Predictions of a model fitted to DFT for real and hypothetical materials

## film of AlF3 (01-12) on Cu2ZnSnS4 (100)
ML-r2SCAN+rVV10 results
remark: this method failed a lab check
ideal work of separation: 0.56 J m⁻²

## amorphous Ge51Ba22Se27
ML-r2SCAN+rVV10 results
remark: a learned potential made the glass
formation energy: -0.66 eV per atom

## AuHgKBr6 in P1, #1
ML-r2SCAN+rVV10 results
enthalpy of formation: -0.70 eV per atom

## amorphous Si–B–C (11 at.% Si, 30 at.% B and 59 at.% C, mass density 2.596 g cm⁻³)
ML-r2SCAN+rVV10 results
remark: a learned potential made the glass
Young's modulus: 302 GPa